In place of calculations or measurements, all entries below give a machine-learned model's estimate of what the named method would yield. Some random noise has been added.

Using estimated r2SCAN, we find that the segregation energy per atom (most stable interface position minus a position inside the semiconductor) for interstitial Ru at the interface of V5Si3 on SiGe(001) (remark: an idealized interface) is -2.7 eV.
In the estimated r2SCAN description of the As-on-Si substitution where YSi (CrB type) meets SiGe(110) (remark: an idealized interface), the segregation energy (dopant energy at the best interface site minus that inside the semiconductor) is about -1.05 eV.
Entry for a single Mg atom replacing Si located at the Si(110)/Hf5Ge3 boundary (remark: an idealized interface): estimated r2SCAN bulk-to-interface transfer energy (dopant energy at the best interface site minus that in the semiconductor) = -3.4 eV.
Modelling an extra Ru atom between lattice sites at the interface of Ge(001) with an overlayer of Yb3Si5 (remark: an idealized interface) with estimated r2SCAN, one finds that the best-site segregation energy is -3.3 eV.
